Estimates only: a machine-learned model predicted what each named method would give, and no value below is a calculation or measurement. Some random noise has been added.

Based on ML-HSE, the binding energy (positive if they attract) (between neutral defects) for a defect pair of niobium at an interstitial site and sulfur incorporated on the nitrogen sublattice (Nb_{i}–S_{N}) in β-silicon nitride (No. 176) is estimated at 0.58 eV.
ML-HSE puts the binding energy of the complex (positive if bound) for neutral pair from neutral constituents for the In_Ti-N_O associate in anatase titanium dioxide at 0.6 eV.
For a system consisting of the N_O–Bi_O center in alpha-Al₂O₃ (R-3c, No. 167), the ML-HSE binding energy (positive if they attract) (between neutral defects) is 1.3 eV.
System: the complex formed by oxygen-site fluorine and titanium-site palladium in tetragonal strontium titanium oxide (I4/mcm, #140); functional: ML-HSE; pair binding energy (neutral defects, > 0 is attractive): 2.8 eV.
Note that the ML-HSE association energy (neutral pair from neutral constituents, positive means attraction) for the Cl_{N}–P_{N} complex in wurtzite GaN (P63mc) is 1.15 eV.
In ML-HSE, the binding energy (neutral pair from neutral constituents, positive if bound) associated with Y on Si's site next to interstitial vanadium in α-quartz SiO2 (P3221) is 7.7 eV.
Result for the Au-P pair (Au_{i}–P_{Ga}) in CuAu-I ordered In0.5Ga0.5As (long-range-ordered alloy), ML-HSE level, pair binding energy (energy released on pairing) for neutral pair from neutral constituents: about 0.6 eV.
With ML-HSE, the binding energy (positive if they attract) (between neutral defects) for the complex formed by a Zr interstitial defect and Bi at the P position in ZB indium phosphide is 0.76 eV.
ML-HSE | Se on S's site next to interstitial Zr in zinc-blende ZnS (F-43m) | complex binding energy for neutral pair from neutral constituents (energy cost of separating the pair) | 0.7 eV
With ML-HSE, the binding energy (positive if they attract) (between neutral defects) for Cd on In's site next to interstitial S in CuAu-I ordered InGaAs2 (P-4m2, an ordered alloy) is about 0.83 eV.
For Sr on La's site next to interstitial C in hexagonal La2O3 (P-3m1), the pairing energy for neutral pair from neutral constituents (positive means attraction) at the ML-HSE level of theory is 1.8 eV.
If ML-HSE is used for a single Cr adatom and substitutional Ca on the Mo site side by side in single-layer MoS₂, the resulting defect-pair binding energy (all species neutral, positive for attraction) is 2.14 eV.
The binding energy (energy released when two neutral defects form a neutral pair) that ML-HSE assigns to a complex of an added Ti atom on top of the layer and an adsorbed Mn atom at nearest-neighbour separation in single-layer WS₂ is 3.9 eV.
For a system consisting of a single Cr atom replacing Mo immediately neighbouring Co occupying one Mo site in single-layer MoSe₂, the ML-HSE binding energy (neutral pair relative to its separate neutral parts, positive if bound) is 1.01 eV.
Next is B on Ce's site next to interstitial Cu in ceria (CeO2) (Fm-3m), where ML-HSE puts the complex binding energy (neutral pair from neutral constituents, positive means attraction) at 2.95 eV.
